compound; symmetry; case; functional; remark; result
cubic MgRu(310) slab; Pm-3m, #221; -; ML-r²SCAN; -; WF 3.64 eV
tetragonal LiSc4Zn11Pt3Rh3; P4/mmm, #123; -; ML-PBEsol; -; formation energy -0.58 eV per atom
triclinic Ca3Mg6ZnCd6Te7Se9; P-1, #2; -; ML-r2SCAN+rVV10; -; formation energy -1.12 eV per atom
La3Ni8In; R3m; -; ML-r²SCAN; -; Drude plasma frequency 2.16 eV
amorphous Si85Ta11La4 oxide; -; -; an ML model of a learned potential; -; mass density ρ_m 2.87 g/cm3
cubic Ti6Co7Ga16(311) slab; Fm-3m, #225; -; ML-r²SCAN; -; γ_surf 1.64 J m⁻²
monoclinic Nb8CuC4; C2/m, #12; -; ML-r²SCAN; -; predicted E_g 0.00 eV
cubic IrGa6(111) slab; Fm-3m, #225; -; ML-RPBE; -; E_ads(H) from RPBE -0.12 eV
Rb3AuGe4; Pmmn; Si on Ge's site; ML-DD-RSH-CAM; further charges may be stable; donor level (+1/0) above E_v 0.16 eV
F-43m BeS(111)A on P63/mmc Al5C3N(0001), fit 2; -; -; ML-r2SCAN+rVV10 with HSE06 band edges; -; band offset VBM(BeS) − VBM(Al5C3N) -0.53 eV
hexagonal Hf3Sc4N8; P63/mmc, #194; -; ML-r²SCAN; -; K_0 202 GPa
cubic Ce4C3I2O3(100) slab; Fd-3m, #227; -; ML-RPBE; -; E_ads(N) from RPBE 0.00 eV